Estimates for ideal, clean interfaces

Q: What does surrogate r2SCAN+rVV10 give for LaRh(010) on top of NbSb2(20-1)?
A: The work of separation is 1.8 J/m².

Task: estimate the surrogate r2SCAN+rVV10 result for the AgMg(110)–CaTiO3(001) interface (remark: this method failed a lab check: a work of adhesion's change between two substrates).
Answer: work of separation 1.1 J/m²